| Crystal | Symmetry | System | Functional | Remark | Result |
|---|---|---|---|---|---|
| CaSb2O6 | P-31m | Pr on Ca's site | ML-DD-RSH-CAM | further charges may be stable; 4f levels left out | transition level above valence band (+1/0) 6.3 eV |
| KSn2As3O12 | R-3c, No. 167 | - | ML-r2SCAN | - | mean electron effective mass 0.4 m_e |